Surrogate-model predictions

Formula	Symmetry	System	Method	Result
baddeleyite-type hafnium oxide	-	Lu replacing Hf next to Sn replacing Hf	surrogate HSE06	binding energy of the complex for Fermi level at the conduction band minimum (energy released on pairing) -0.32 eV
h-boron nitride	P6<sub>3</sub>/mmc	K interstitial defect next to a Na interstitial defect	ML-estimated HSE06	binding energy of the complex for Fermi level in the middle of the gap (energy released on pairing) -0.77 eV
diamond cubic silicon	Fd-3m	substitutional Be next to a Cu interstitial defect	ML-estimated HSE06	binding energy of the complex for (Be<sub>Si</sub>-Cu<sub>i</sub>)<sup>-</sup> formed from Be<sub>Si</sub><sup>2-</sup> + Cu<sub>i</sub><sup>+</sup> (energy released on pairing) 1.14 eV
wurtzite GaN	P63mc	K on Ga's site next to Li on Ga's site	ML-predicted HSE06	binding energy of the complex for (K<sub>Ga</sub>-Li<sub>Ga</sub>)<sup>0</sup> formed from K<sub>Ga</sub><sup>0</sup> + Li<sub>Ga</sub><sup>0</sup> (energy released on pairing) 2.37 eV
ordered Hf<sub>0.5</sub>Zr<sub>0.5</sub>O<sub>2</sub>	Pc	C replacing O next to Se replacing O, ordered alloy	ML-HSE06	binding energy of the complex for (C<sub>O</sub>-Se<sub>O</sub>)<sup>2+</sup> formed from C<sub>O</sub><sup>2+</sup> + Se<sub>O</sub><sup>0</sup> (energy released on pairing) 1.43 eV
zinc-blende gallium arsenide	-	B replacing Ga next to Sb replacing Ga	ML-HSE06	binding energy of the complex for neutral pair from neutral constituents (energy released on pairing) 0.01 eV
4H-SiC	P63mc	Mg on C's site next to Se on C's site	ML-HSE06	binding energy of the complex for Fermi level in the middle of the gap (energy released on pairing) 1.51 eV
beta-gallium oxide	C2/m	Li interstitial defect next to a Li interstitial defect	surrogate HSE06	binding energy of the complex for (Li<sub>i</sub>-Li<sub>i</sub>)<sup>2+</sup> formed from Li<sub>i</sub><sup>+</sup> + Li<sub>i</sub><sup>+</sup> (energy released on pairing) -0.19 eV
B4 zinc oxide	-	Ti replacing Zn next to Zr replacing Zn	surrogate HSE06	binding energy of the complex for (Ti<sub>Zn</sub>-Zr<sub>Zn</sub>)<sup>2+</sup> formed from Ti<sub>Zn</sub><sup>+</sup> + Zr<sub>Zn</sub><sup>2+</sup> + e⁻ (energy released on pairing) -0.34 eV
α-quartz silica	-	As replacing O next to As replacing O	ML-predicted HSE06	binding energy of the complex for (As<sub>O</sub>-As<sub>O</sub>)<sup>2-</sup> formed from As<sub>O</sub><sup>-</sup> + As<sub>O</sub><sup>-</sup> (energy released on pairing) -0.05 eV
zinc-blende Si<sub>0.5</sub>Ge<sub>0.5</sub>	-	N replacing Si next to Sc replacing Si, ordered alloy	ML-predicted HSE06	binding energy of the complex for (N<sub>Si</sub>-Sc<sub>Si</sub>)<sup>2-</sup> formed from N<sub>Si</sub><sup>-</sup> + Sc<sub>Si</sub><sup>-</sup> (energy released on pairing) 0.2 eV
monoclinic zirconia	-	Y replacing Zr next to the O self-interstitial	ML-estimated HSE06	binding energy of the complex for (Y<sub>Zr</sub>-O<sub>i</sub>)<sup>3-</sup> formed from Y<sub>Zr</sub><sup>-</sup> + O<sub>i</sub><sup>2-</sup> (energy released on pairing) -0.06 eV